Estimated by a model fitted to DFT

When a WB(001)/YGe3(010) stack is calculated with estimated r2SCAN+rVV10, the work per unit area to separate the interface into two free surfaces is 2.91 J m⁻².
When a SrPd5(0001)/MoGe2(001) stack is calculated with estimated r2SCAN+rVV10, the work per unit area to separate the interface into two free surfaces is 3.6 J m⁻².
We ran estimated r2SCAN+rVV10 on a film of Be(0001) on RuB2(110) (remark: this method has passed no lab check, and failed one on pairs that react) and found that its reversible work per unit area to separate the interface into two free surfaces is 3.89 J m⁻².
When an YbPd(110)/TaP(101) stack is calculated with estimated r2SCAN+rVV10, the work per unit area to separate the interface into two free surfaces is 2.56 J m⁻².
When Pm-3m LaSn3(110) on Fm-3m LaTe(100) is calculated with estimated r2SCAN+rVV10, the work per unit area to separate the interface into two free surfaces is 1.1 J m⁻².
We ran estimated r2SCAN+rVV10 on a La2Pd2O5(100)/CaF2(111) stack and found that its work per unit area to separate the interface into two free surfaces is 0.68 J m⁻².
When an YbHg(110)/Ba2OTe(001) stack is calculated with estimated r2SCAN+rVV10 (remark: this method failed a lab check: work of separation), the work per unit area to separate the interface into two free surfaces is 0.71 J m⁻².
When a Ta3Al2C(110)/AlB2-type YSi2(11-20) stack is calculated with estimated r2SCAN+rVV10, the work per unit area to separate the interface into two free surfaces is 2.87 J m⁻².